# Approximate values from a learned model for possibly hypothetical materials (not simulated directly)

| compound | functional | remark | volumetric mass density [g/cc] |
|---|---|---|---|
| Fe–Ga–Ta–Co glass (47 at.% Fe, 22 at.% Ga, 16 at.% Ta and 15 at.% Co) | ML-DFT (r2SCAN) | a learned potential made the glass | 9.99 |
| amorphous aluminum titanium germanium hafnium oxide (Ti/(Al+Ti+Ge+Hf) = 0.3, Ge/(Al+Ti+Ge+Hf) = 0.11, Hf/(Al+Ti+Ge+Hf) = 0.05) | ML-r²SCAN+rVV10 | a learned potential made the glass | 4.00 |
| amorphous Ge41Mg38Ti21 oxide | ML-r²SCAN+rVV10 | a learned potential made the glass | 3.92 |
| amorphous Co53Si25P22 oxide | ML-r²SCAN+rVV10 | a learned potential made the glass | 3.50 |